Estimated by a model fitted to DFT

Formula  Method  Remark  Work of separation [J m⁻²]
Rh(100) (Fm-3m)/ScAs(100) (Fm-3m)  estimated r²SCAN+rVV10  -  3.8
K(110)/Mo-terminated MoB2(0001) (rhombohedral MoB2 type)  estimated r²SCAN+rVV10  this method has passed no lab check, and failed one on pairs that react  1.1
Pmn21 WTe2(001) on I4/mcm Co2B(211)  estimated r²SCAN+rVV10  -  1.3
P6/mmm YB2(10-11) on C2/m AlNbO4(001)  estimated r²SCAN+rVV10  this method failed a lab check: work of separation  1.2
Fm-3m ThSe(100) on Fm-3m VN(100)  estimated r²SCAN+rVV10  -  1.7
Sb(0001)/ScN(001) (rock salt type)  estimated r²SCAN+rVV10  this method failed its lab check  0.5
V2GaC(0001) (P6_3/mmc)/Ta2B(101) (I4/mcm)  estimated r²SCAN+rVV10  -  4.9
CuSe2(001) (Pnnm)/RuO2(110) (P4_2/mnm)  estimated r²SCAN+rVV10  -  1.3
Pt(111)/YSi(111) (CrB type)  estimated r²SCAN+rVV10  this method has passed no lab check, and failed one on pairs that react  4
RuGa2(010) (Fddd)/RbSmO2(10-11) (R-3m)  estimated r²SCAN+rVV10  -  0.8
NbC(100) (Fm-3m)/TaAs2(20-1) (C2/m)  estimated r²SCAN+rVV10  -  1.4
TiO2(100) (P4_2/mnm)/MgTe(10-10) (P6_3mc)  estimated r²SCAN+rVV10  -  0.5